Estimates from a network trained on simulations

SmCa2PrCu2O7 (space group P4/mmm) by ML-r²SCAN -> splitting between the top valence band and the next same-spin band 0.000 eV
Rb6RuPtO5 (space group P1, triclinic) by ML-r2SCAN+rVV10 -> splitting between the top valence band and the next same-spin band 0.047 eV
SrCuMgF6 (space group P-1, triclinic) by ML-r²SCAN -> splitting between the top valence band and the next same-spin band 0.086 eV
Sr5YTa2Co2O14 (space group P-1, triclinic) by ML-r2SCAN+U -> splitting between the top valence band and the next same-spin band 0.035 eV
MnCeF5 (space group Immm, orthorhombic) by ML-r2SCAN+U -> splitting between the top valence band and the next same-spin band 1.212 eV
C20H22Cl2CuBr2O2 (space group P-1, triclinic) by ML-r2SCAN+rVV10 -> splitting between the top valence band and the next same-spin band 0.221 eV
SrCoO3 (space group P1, triclinic) by ML-r2SCAN+U -> splitting between the top valence band and the next same-spin band 0.060 eV
Ra(VO)2(SiO4)2 (space group P-1, triclinic) by ML-r2SCAN+U -> splitting between the top valence band and the next same-spin band 0.022 eV